Calculated results with some random noise added

crystal & space group & system & theory & remark & result \\
\hline
silicon & - & vacant silicon site beside a carbon atom occupying a silicon site & approximate HSE06 & - & binding energy evaluated at the valence band's top 0.55 eV \\
4H-SiC & - & B on Si's site next to Ga on Si's site & approximate HSE06 & - & reaction energy gain for B_Si(0) + Ga_Si(-1) → B_Si–Ga_Si(-1) 0.26 eV \\
zinc-blende InP & - & O_P-Si_In complex & approximate HSE06 & - & complex binding energy for total charge +2 0.58 eV \\
cubic Y2O3 & Ia-3 & Hf substituting for Y adjacent to the F-on-O substitution & approximate HSE06 & - & neutral complex dissociation energy 0.01 eV \\
tetragonal SrTiO3 & - & niobium on the titanium site beside substitutional sodium on the strontium sublattice & approximate HSE06 & sensitive to the host's soft mode; the perfect host can distort, which the reference lacks & stabilization energy of the pair in Na_Sr(-1) + Nb_Ti(+1) → Na_Sr–Nb_Ti(0) -0.7 eV \\
diamond-cubic Ge & Fd-3m & F at an interstitial site adjacent to a vacancy left by a missing Ge atom & approximate HSE06 & - & binding energy (positive if they attract) (v_Ge(-2) + F_i(-1) → v_Ge–F_i(-3)) 0.46 eV \\
α-Al2O3 & - & nearest-neighbour pair of Zn at a site normally held by Al and a vacancy left by a missing Al atom & approximate HSE06 & Zn_Al–v_Al(-4) may not be converged; Zn_Al–v_Al can rearrange into a lower defect; v_Al can rearrange into a lower defect & binding energy (positive if they attract) (Zn_Al(-1) + v_Al(-3) → Zn_Al–v_Al(-4)) -1.35 eV \\
hexagonal La2O3 & - & Al atom occupying a La site next to Hf substituting for La & approximate HSE06 & a level of Hf_La(0) may be missing & pair binding energy (Al_La(-1) + Hf_La(0) → Al_La–Hf_La(-1)) 0.55 eV \\
fluorite CaF2 & - & La on Ca's site next to a vacancy of Ca & approximate HSE06 & - & pair binding energy (La_Ca(+1) + v_Ca(-1) → La_Ca–v_Ca(0)) 0.65 eV \\
monoclinic ZrO2 & - & N at a site normally held by O directly beside Sr substituting for Zr & approximate HSE06 & - & energy lowering upon pairing, N_O(+1) + Sr_Zr(-2) → N_O–Sr_Zr(-1) 0.77 eV \\
monoclinic HfO2 & - & Ti on Hf's site next to a vacancy of O & approximate HSE06 & - & E_B (neutral) 0.72 eV \\
rock-salt MgO & - & Sc on Mg's site next to a vacancy of O & approximate HSE06 & - & binding energy (positive if they attract) (Sc_Mg(0) + v_O(0) → Sc_Mg–v_O(0)) 0.78 eV \\
α-quartz SiO2 & P3221 & one Sn atom in place of a host Si atom directly beside one H atom in an interstitial position & approximate HSE06 & - & binding energy of the neutral pair 1.79 eV \\
Hf0.5Zr0.5O2 in hafnia's polar orthorhombic form, with Hf and Zr in alternate (001) planes & - & complex of Al on the Zr site and an Y atom occupying a Hf site & approximate HSE06 & the host may rearrange around Al_Zr–Y_Hf(+1); the host may rearrange around Al_Zr(+1) & energy gain upon Al_Zr(+1) + Y_Hf(0) → Al_Zr–Y_Hf(+1) 1.23 eV \\
rhombohedral LaAlO3 & - & complex of a vacant La site and a H atom at an interstitial site & approximate HSE06 & the host may rearrange around v_La–H_i(+2); a lower state of v_La–H_i(+2) may be missing & charge-conserving binding energy for v_La(+1) + H_i(+1) → v_La–H_i(+2) 1.66 eV \\
wurtzite GaN & P63mc & O substituting for N adjacent to substitutional F on the N site & approximate HSE06 & - & binding energy evaluated at the valence band's top -0.75 eV \\